Surrogate-model predictions

According to estimated HSE06, a nearest-neighbor Al_{Si}–Cd_{Zr} pair in zircon-type ZrSiO4 (remark: shallow levels aren't counted) has a donor level (+1/0) above Ev of 0.17 eV.
According to estimated HSE06, Mg on Ga's site next to W on Ga's site in wurtzite GaN (P63mc) has a binding energy (energy cost of separating the pair) for Mg_{Ga}′ + W_{Ga}^{•} ⇌ (Mg_{Ga}–W_{Ga})^{×} of 0.56 eV.
According to surrogate HSE06, a nearest-neighbor Fe_{Si}–Fe_{i} pair in α-quartz silica (No. 154) (remark: shallow levels aren't counted) has a double acceptor level (-1/-2) above Ev of 7.7 eV.
According to surrogate HSE06, Be on Ti's site next to Zn on Ti's site in anatase TiO2 (I41/amd) (remark: shallow levels aren't counted) has a double acceptor level (-1/-2) above Ev of 1.36 eV.
At the estimated HSE06 level, a nearest-neighbor Pd_{Si}–V_{Si} pair in c-silicon shows a binding energy (energy cost of separating the pair) for Pd_{Si}^{×} + V_{Si}′ ⇌ (Pd_{Si}–V_{Si})′ of 3.07 eV.
According to estimated HSE06, a nearest-neighbor In_{Ge}–Zn_{Ge} pair in rutile germanium dioxide has a binding energy (energy cost of separating the pair) for Fermi level at the conduction band minimum of -0.79 eV.
According to estimated HSE06, Sc on C's site next to interstitial O in 4H-SiC (P63mc) (remark: shallow levels aren't counted) has a double donor level (+2/+1) above Ev of 0.59 eV.
At the surrogate r2SCAN level, interstitial germanium diffusion in alumina (Al2O3) (No. 12) (θ-phase, +2 charge state) shows a migration barrier of 0.84 eV.
At the ML-r2SCAN level, Ca migration by the interstitial mechanism in LiTaO3 (R3c) (rhombohedral, charge +2) shows a migration barrier of 1.87 eV.
At the ML-estimated HSE06 level, a nearest-neighbor Si_{Al}–Zn_{Al} pair in wurtzite aluminum nitride (No. 186) (remark: shallow levels aren't counted) shows a donor level (+1/0) above Ev of 0.41 eV.
At the ML-predicted HSE06 level, a nearest-neighbor Y_{Ce}–V_{O} pair in ceria (CeO2) (No. 225) shows a binding energy (energy cost of separating the pair) for neutral pair from neutral constituents of 2.74 eV.
At the estimated HSE06 level, a nearest-neighbor C_{F}–V_{F} pair in calcium fluoride (CaF2) (No. 225) (remark: shallow levels aren't counted) shows a double acceptor level (-1/-2) above Ev of 9.1 eV.
According to estimated r2SCAN, migration of the Ag_{C}–V_{C} pair in tantalum carbide (TaC) (No. 225) (rock-salt) has a migration barrier of 4.18 eV.
At the surrogate HSE06 level, a nearest-neighbor Hf_{Al}–K_{Al} pair in rhombohedral perovskite lanthanum aluminate shows a binding energy (energy cost of separating the pair) for Hf_{Al}^{•} + K_{Al}^{••} ⇌ (Hf_{Al}–K_{Al})^{•••} of -0.1 eV.
At the ML-predicted HSE06 level, a nearest-neighbor Fe_{Ti}–Se_{O} pair in tetragonal strontium titanate (No. 140) (remark: shallow levels aren't counted) shows a triple donor level (+3/+2) above Ev of 0.94 eV.
According to ML-r2SCAN, interstitial oxygen diffusion in aluminum arsenide (AlAs) (No. 216) (zinc-blende, -2 charge state) has a migration barrier of 2.13 eV.